# Neural-network predictions for real and hypothetical materials

We ran ML-r2SCAN on monoclinic Dy1 O6 Sb1 Sr2 [No. 14] (remark: 4f levels left out) and found that its predicted band gap Eg is 4.7 eV.
When the junction between InₓAl₁₋ₓP (x = 0.5625) and In₀.₅₆₂₅Al₀.₁₂₅Ga₀.₃₁₂₅As on AlAs₀.₃₇₅Sb₀.₆₂₅(110) is calculated with ML-HSE06 + spin-orbit coupling (remark: this method failed a lab check), the Ec(In₀.₅₆₂₅Al₀.₁₂₅Ga₀.₃₁₂₅As) - Ec(In₀.₅₆₂₅Al₀.₄₃₇₅P) is -0.5 eV.
We ran ML-r2SCAN+rVV10 on antimony-sulfur glass (58 at.% Sb and 42 at.% S) (remark: a learned potential made the glass) and found that its formation energy E_f is -0.1 eV/atom.
We ran ML-r2SCAN+rVV10 on monoclinic Zr₂N(C₄N₄)·H₂N [No. 12] and found that its electron effective mass is 1.3 m_0.